ML estimates for known or invented materials (not calculations).

## PbZnVO4(OH) (Pnma), neutral Pb vacancy, Pb-rich
ML-DFT-r2SCAN results
energy of formation: 5.23 eV

## NaSbO3/SrSnO3 heterostructure on a (001) KSbO3 substrate
an ML model of a dielectric-dependent hybrid + SOC results
remark: this method failed a lab check
conduction band step from NaSbO3 to SrSnO3: 1.49 eV